Output of a DFT surrogate (not simulated directly):

1. LaSe2Pt in R-3m: ML-DFT (r2SCAN) C_abs/V of a small sphere in water (400–700 nm) 12.0 μm²/μm³
2. LaPd4Ag in F-43m: ML-DFT (r2SCAN) C_abs/V of a small sphere in water (400–700 nm) 16.0 μm²/μm³